Estimated by a model fitted to DFT

ML-estimated hybrid DFT (HSE06) run on gallium nitride (GaN), scandium-titanium pair (Sc_Ga–Ti_Ga) finished: binding energy E_b (isolated defects minus complex) for Sc_Ga (q = 0) + Ti_Ga (q = 0) → (Sc_Ga–Ti_Ga) (q = 0) = 0.13 eV
ML-predicted hybrid DFT (HSE06) run on Si, beryllium-vacancy pair (Be_Si–V_Si) finished: binding energy E_b (isolated defects minus complex) for Be_Si (q = -2) + V_Si (q = 0) → (Be_Si–V_Si) (q = -2) = 0.82 eV
surrogate hybrid DFT (HSE06) run on aluminum nitride (AlN), phosphorus-titanium pair (P_Al–Ti_Al) finished: binding energy E_b (isolated defects minus complex) for P_Al (q = -2) + Ti_Al (q = -1) → (P_Al–Ti_Al) (q = -3) = 0.44 eV
estimated hybrid DFT (HSE06) run on hafnium oxide (HfO2) in Pca21, No. 29, phosphorus-zirconium pair (P_O–Zr_Hf) finished: binding energy E_b (isolated defects minus complex) for P_O (q = +1) + Zr_Hf (q = 0) → (P_O–Zr_Hf) (q = +1) = 0.07 eV
ML-hybrid DFT (HSE06) run on corundum (Al2O3), vacancy-vacancy pair (V_Al–V_Al) finished: binding energy E_b (isolated defects minus complex) for V_Al (q = 0) + V_Al (q = +1) → (V_Al–V_Al) (q = +1) = 1.28 eV
estimated hybrid DFT (HSE06) run on monoclinic O2Zr, tellurium-lithium pair (Te_O–Li_i) finished: binding energy E_b (isolated defects minus complex) for Te_O (q = +6) + Li_i (q = +1) → (Te_O–Li_i) (q = +7) = -0.58 eV
ML-hybrid DFT (HSE06) run on 3C-CSi, arsenic-gallium pair (As_C–Ga_Si) finished: binding energy E_b (isolated defects minus complex) for As_C (q = +1) + Ga_Si (q = 0) → (As_C–Ga_Si) (q = +1) = 0.37 eV
ML-predicted hybrid DFT (HSE06) run on zinc-blende GaAs in F-43m, La on Ga's site next to a vacancy of Ga finished: binding energy E_b (isolated defects minus complex) for E_F at the CBM = 0.46 eV